Calculated results with some random noise added

Within approximate HSE06, a complex of C at an O site and a Li_i interstitial in m-HfO2 is found to have a ε(0/-1) measured down from the conduction band edge of 2.71 eV. Within approximate HSE06, the Li-on-Al substitution paired with Li on the Al sublattice at nearest-neighbour distance in wurtzite AlN (P63mc) (remark: the host may rearrange around Li_Al–Li_Al(0); Li_Al–Li_Al can rearrange into a lower defect) is found to have a complex binding energy for total charge 0 of 0.86 eV. One Ti atom in place of a host Zr atom with C on the O sublattice as its nearest neighbour in monoclinic ZrO2 (P21/c) was studied in approximate HSE06 (remark: some electrons of C_O–Ti_Zr(-3) may be the host's own), where its binding energy (Fermi level at the conduction band's bottom) equals -0.45 eV. A complex of carbon on the oxygen site and a Li_Ga substitution in beta-Ga2O3 (C2/m) was studied in approximate HSE06, where its defect-pair binding energy for C_O(+4) + Li_Ga(-2) → C_O–Li_Ga(+2) equals 4.64 eV.